Formula  Symmetry  Case  Functional  Formation enthalpy [eV]
CaPt₁₁Zn  C2/m  V(Zn)⁰ defect, Zn-rich  ML-DFT-r2SCAN  2.11